All values below are estimates from a machine-learned model of what the named method would give, not calculations or measurements. Some random noise has been added.

Modelling the interface between Nb(110) and SrO-ended SrTiO3(001) (cubic perovskite structure) containing 8.6 S atoms per square nanometre (remark: this method failed a lab check: a work of adhesion's change between two substrates) with ML-r2SCAN+rVV10, one finds that the impurity-modified work of separation is 0.7 J/m2.
This section concerns the In(101)/rock salt-type SrO(001) interface with 2.5 atoms of N per square nanometre (remark: this method failed a lab check: a work of adhesion's change between two substrates), whose relaxed work of separation (cost per unit area of detaching the film, with the impurity on the more favourable face) in ML-r2SCAN+rVV10 is 0.9 J/m2.
For the relaxed interfacial work of separation of fluorite-type CaF2(111) covered first with F at 3.9 atoms per nm² and then with Cr(110) (remark: this method failed a lab check: a work of adhesion's change between two substrates), ML-r2SCAN+rVV10 yields about 0.72 J/m².
Density functional theory with ML-r2SCAN+rVV10 puts the relaxed work of separation for Ag(111) in contact with YF3(001) (β-YF3 structure) across an interface containing a sheet density of 9.2e14 Si atoms per cm² (remark: this method failed a lab check: a work of adhesion's change between two substrates) at about 0.45 J/m².
For Cr(110) on fluorite-type CaF2(111) with H at a dose of 5.9e14 cm^-2 trapped beneath the film (remark: this method failed a lab check: a work of adhesion's change between two substrates), we find the ML-r2SCAN+rVV10 relaxed film-substrate work of separation to be 0.5 J/m².
In the ML-r2SCAN description of the Pb(111)/NbB(010) (CrB structure) junction incorporating O at 1/3 monolayer coverage (remark: not checked against measurements), the work of separation is 1.5 J/m².
The predicted interfacial work of separation (both surfaces relaxed, impurity retained by the one that binds it more strongly) for W(110) on Mo-ended Mo2B(001) (CuAl2 structure) with 6.5e14 S atoms per square centimetre where the two meet (remark: this method has passed no lab check, and failed one on pairs that react), using ML-r2SCAN+rVV10, is 2.19 J/m².
ML-r2SCAN predicts the relaxed separation work for TiN(001) in contact with ζ-Fe2N-type Mo2C(111) across an interface containing a sheet density of 1.1e15 C atoms per cm² (remark: not checked against measurements) to be 0.86 J/m².
In ML-r2SCAN+rVV10, the film-substrate work of separation (including relaxation, with the impurity remaining on the surface where it is more stable) associated with the Au(001)/NaCl(001) (rock salt structure) boundary decorated with P at a dose of 7.7e14 cm^-2 (remark: this method failed a lab check: a work of adhesion's change between two substrates) is 0.4 J/m2.
We report the ML-r2SCAN work of separation (relaxed, with the impurity staying on whichever surface gives the lower energy) for C-ended W2C(110) (ζ-Fe2N structure) covered first with Mn at a dose of 3.8e14 cm^-2 and then with In(101) (remark: not checked against measurements) as about 2.0 J/m².
The ML-r2SCAN prediction for the relaxed work of separation of the Co(0001)/CeO2(111) (fluorite structure) junction incorporating 7.9e14 atoms/cm² of H (remark: not checked against measurements) is 1.1 J/m².
For RuAl(110) in contact with In2O3(110) (bixbyite structure) across an interface containing 0.67 ML of F (remark: this method failed a lab check: a work of adhesion's change between two substrates), we find the ML-r2SCAN+rVV10 relaxed separation work to be 1.73 J/m2.
The work of separation (relaxed, with the impurity staying on whichever surface gives the lower energy) for the CuAu(101)/tugarinovite-type MoO2(-101) interface after the addition of 5.5 atoms/nm² of H (remark: this method has passed no lab check, and failed one on pairs that react), according to ML-r2SCAN+rVV10, is about 0.5 J/m².
If ML-r2SCAN+rVV10 is used for Bi(0001) bonded to N-ended TaN(10-12) (tungsten carbide structure) with S at a coverage of 1.67 ML in between (remark: this method has passed no lab check, and failed one on pairs that react), the resulting relaxed separation work (lower of the values for leaving the impurity on the film or on the substrate) is 0.3 J/m².
Turning to the Sn(100)/wolframite-type ZnWO4(010) stack with 9.9 Si atoms per square nanometre between the layers (remark: not checked against measurements), the ML-r2SCAN work of adhesion (energy per area to part the interface into relaxed surfaces, leaving the impurity where the energy is lower) amounts to 0.5 J/m².
With ML-r2SCAN, the relaxed film-substrate work of separation for the Ag(001)/C49-type TiSi2(111) interface with F at 3.9 atoms per nm² (remark: not checked against measurements) is 0.8 J/m2.
Note on La(111) bonded to rock salt-type TaC(110) with a sheet density of 7.1e14 H atoms per cm² in between (remark: this method has passed no lab check, and failed one on pairs that react): relaxed separation work with ML-r2SCAN+rVV10 is about 3.87 J/m².
Applied to Sn(100) on antifluorite-type Li2O(111) with Cr at 4.3 atoms per nm² trapped beneath the film (remark: not checked against measurements), ML-r2SCAN gives the relaxed interfacial work of separation as 0.4 J/m².
